Estimated by a model fitted to DFT

Task: estimate the estimated DFT-HSE06 result for Hf on In's site next to Na on In's site in InGaZnO4 (P2/m) (an ordered alloy) (remark: shallow levels aren't counted).
Answer: (+/0) thermodynamic transition level above the valence band edge 0.25 eV

Q: What does ML-estimated DFT-HSE06 give for a defect pair of substitutional beryllium on the silicon site and substitutional carbon on the silicon site (Be_Si–C_Si) in zircon-type O₄SiZr (remark: shallow levels aren't counted)?
A: The (0/−) thermodynamic transition level above the valence band edge is 1.55 eV.

Q: What does ML-predicted DFT-HSE06 give for a vacancy of Hf next to a vacancy of Hf in monoclinic HfO2 (P21/c) (remark: shallow levels aren't counted)?
A: The (3−/4−) thermodynamic transition level above the valence band edge is 2.26 eV.

Task: estimate the ML-estimated DFT-HSE06 result for a defect pair of substitutional chlorine on the nitrogen site and substitutional scandium on the gallium site (Cl_N–Sc_Ga) in wurtzite GaN (remark: shallow levels aren't counted).
Answer: (2+/0) thermodynamic transition level above the valence band edge 3.01 eV

Task: estimate the ML-estimated DFT-HSE06 result for a defect pair of a vacant silicon site and an interstitial sodium atom (Va_Si–Naᵢ) in alpha-quartz O₂Si (P3₂21) (remark: shallow levels aren't counted).
Answer: (−/2−) thermodynamic transition level above the valence band edge 4.41 eV

Q: What does ML-estimated DFT-HSE06 give for a defect pair of substitutional gold on the carbon site and substitutional gallium on the silicon site (Au_C–Ga_Si) in 4H-CSi (remark: shallow levels aren't counted)?
A: The (−/2−) thermodynamic transition level above the valence band edge is 2.18 eV.

Task: estimate the ML-estimated DFT-HSE06 result for Ti on Hf's site next to interstitial Fe in HfZrO4 (Pc) (an ordered alloy) (remark: shallow levels aren't counted).
Answer: (4+/3+) thermodynamic transition level above the valence band edge 1.15 eV

Task: estimate the ML-DFT-HSE06 result for a defect pair of substitutional lithium on the aluminum site and substitutional silicon on the nitrogen site (Li_Al–Si_N) in wurtzite AlN (P6₃mc) (remark: shallow levels aren't counted).
Answer: (+/−) thermodynamic transition level above the valence band edge 2.63 eV

Task: estimate the ML-predicted DFT-HSE06 result for Na on Ga's site next to Zr on Ga's site in zinc-blende GaAs (F-43m) (remark: shallow levels aren't counted).
Answer: (0/−) thermodynamic transition level above the valence band edge 0.07 eV

Q: What does surrogate DFT-HSE06 give for Sn on C's site next to interstitial Fe in C (Fd-3m) (remark: shallow levels aren't counted)?
A: The (2+/+) thermodynamic transition level above the valence band edge is 1.04 eV.

Task: estimate the ML-predicted DFT-HSE06 result for a defect pair of substitutional germanium on the aluminum site and substitutional tin on the aluminum site (Ge_Al–Sn_Al) in corundum (Al₂O₃) (remark: shallow levels aren't counted).
Answer: (2+/0) thermodynamic transition level above the valence band edge 4.99 eV

Q: What does estimated DFT-HSE06 give for a defect pair of substitutional silver on the indium site and substitutional lanthanum on the indium site (Ag_In–La_In) in cubic In₂O₃ (remark: shallow levels aren't counted)?
A: The (0/−) thermodynamic transition level above the valence band edge is 1.21 eV.

Q: What does ML-estimated DFT-HSE06 give for a defect pair of substitutional carbon on the oxygen site and substitutional potassium on the zirconium site (C_O–K_Zr) in monoclinic O₂Zr (P2₁/c) (remark: shallow levels aren't counted)?
A: The (0/2−) thermodynamic transition level above the valence band edge is 3.62 eV.

Q: What does ML-DFT-HSE06 give for a defect pair of substitutional boron on the silicon site and substitutional zirconium on the hafnium site (B_Si–Zr_Hf) in HfO₄Si (I4₁/amd) (remark: shallow levels aren't counted)?
A: The (0/−) thermodynamic transition level above the valence band edge is 1.16 eV.

Q: What does ML-DFT-HSE06 give for Te on P's site next to interstitial Cu in zinc-blende GaP (F-43m) (remark: shallow levels aren't counted)?
A: The (2+/0) thermodynamic transition level above the valence band edge is 1.47 eV.

Task: estimate the surrogate DFT-HSE06 result for a defect pair of substitutional copper on the germanium site and substitutional strontium on the germanium site (Cu_Ge–Sr_Ge) in α-quartz GeO₂ (P3₁21) (remark: shallow levels aren't counted).
Answer: (2−/3−) thermodynamic transition level above the valence band edge 3.74 eV

Task: estimate the estimated DFT-HSE06 result for a defect pair of antisite boron on the nitrogen sublattice and substitutional gallium on the nitrogen site (B_N–Ga_N) in h-BN (P6₃/mmc) (remark: shallow levels aren't counted).
Answer: (2+/+) thermodynamic transition level above the valence band edge 0.88 eV

Task: estimate the surrogate DFT-HSE06 result for Ca on Mg's site next to Na on Mg's site in MgO (Fm-3m) (remark: shallow levels aren't counted).
Answer: (+/0) thermodynamic transition level above the valence band edge 0.16 eV

Q: What does surrogate DFT-HSE06 give for a defect pair of substitutional silver and substitutional boron (Ag_Si–B_Si) in c-Si (remark: shallow levels aren't counted)?
A: The (+/0) thermodynamic transition level above the valence band edge is 0.08 eV.